A fitted model's guesses (not simulated directly).

[ML-r2SCAN+rVV10] Hf3Ge4Sb4Ru6Se32 [Pmn2_1, No. 31]: bulk elastic modulus = 39.1 GPa
[ML-r2SCAN+rVV10] ordered RbI0.5Br0.25Cl0.25 [P2/m, No. 10]: estimated bandgap energy = 4.42 eV
[ML-DFT (r2SCAN)] thallium in tungsten at 700 K: free energy of grain boundary segregation = -1.87 eV
[ML-r2SCAN with HSE06 band edges] SnZnF6 [R-3], Tb at the Sn position (remark: further charges may be stable; 4f levels left out): charge-state transition level (0/-) referenced to the VBM = 2.31 eV